Estimates, from a fitted model

ML-estimated band-gap energy [eV]
H$_{8}$AuC$_{2}$BrN$_{4}$O$_{2}$: 3.1
Zn$_{0.01}$In$_{0.99}$As$_{0.99}$S$_{0.01}$: 0.50
Se0.9S0.1O3: 4.1
Ba$_{2}$Sn: 0.66
K$_{2}$Nb$_{0.95}$Ta$_{0.05}$CuSe$_{4}$: 2.2
Gd$_{1.99}$Tb$_{0.01}$O$_{2}$S: 4.6
K$_{1.25}$Bi$_{7.25}$Pb$_{1.75}$Fe$_{1.75}$Se$_{15}$: 0.37
Mn0.8Zn0.2GeN2: 2.7
KEuP$_{0.2}$Ta$_{0.8}$Se$_{4}$: 1.5
RbP0.1Ta0.9O3: 3.7
Ca$_{2}$MnCu$_{2}$Se$_{2}$O$_{2}$ [I4/mmm, #139]: 1.8
Cu$_{0.32}$Bi$_{2}$Se$_{2.99}$S$_{0.01}$: 0.66
Bi1.98Sb0.02O3: 2.9
K$_{2}$Sc$_{0.1}$La$_{1.9}$Sb$_{2}$S$_{9}$: 2.1
NbKS$_{2}$O$_{7}$: 3.7
LiHoO2: 6.1